Surrogate-model predictions

{"compound": "P6_3/mcm Sc5Si3(10-10)/P6_3mc ZnO(11-20) interface", "method": "surrogate r2SCAN+rVV10", "remark": "this method failed a lab check: work of separation", "work of separation [J/m²]": 2.72}
{"compound": "Pmmn Cu3Al(001)/Fm-3m Li2S(111) interface", "method": "surrogate r2SCAN+rVV10", "remark": "this method failed a lab check: work of separation", "work of separation [J/m²]": 0.65}
{"compound": "P4/nmm ZrS(001)/P4_2/nmc HfO2(001) interface", "method": "surrogate r2SCAN+rVV10", "remark": "this method failed a lab check: work of separation", "work of separation [J/m²]": 1.82}
{"compound": "Mg(0001)/Sn-terminated Zr2SnC(0001) interface", "method": "surrogate r2SCAN+rVV10", "remark": "this method has passed no lab check, and failed one on pairs that react", "work of separation [J/m²]": 1.77}
{"compound": "Pm-3m TmTl(110)/Fm-3m Pb(110) interface", "method": "surrogate r2SCAN+rVV10", "work of separation [J/m²]": 1.38}
{"compound": "P-1 Nb2Se9(010)/R-3 CaSnO3(01-12) interface", "method": "surrogate r2SCAN+rVV10", "work of separation [J/m²]": 0.81}
{"compound": "Cmcm ZrTe5(010) on P63/mcm Hf5Al3N(0001)", "method": "surrogate r2SCAN+rVV10", "work of separation [J/m²]": 1.68}
{"compound": "P6_3/mmc Ti(10-10)/Pnma CaH2(001) interface", "method": "surrogate r2SCAN+rVV10", "remark": "this method failed a lab check: work of separation", "work of separation [J/m²]": 1.77}
{"compound": "Fm-3m Ac(111)/P-4m2 AlGaAs2(001) [zincblende (100)] interface", "method": "surrogate r2SCAN+rVV10", "remark": "this method failed a lab check: work of separation", "work of separation [J/m²]": 1.87}
{"compound": "R-3m HgIn(11-20)/P-6m2 MoC(10-10) interface", "method": "surrogate r2SCAN+rVV10", "work of separation [J/m²]": 1.71}
{"compound": "I4/mcm TiSb2(101)/I4/mmm Ba2ZrO4(110) interface", "method": "surrogate r2SCAN+rVV10", "remark": "this method failed a lab check: work of separation", "work of separation [J/m²]": 1.15}
{"compound": "Ga(010)/MoB(112) interface", "method": "surrogate r2SCAN+rVV10", "remark": "this method has passed no lab check, and failed one on pairs that react", "work of separation [J/m²]": 2.63}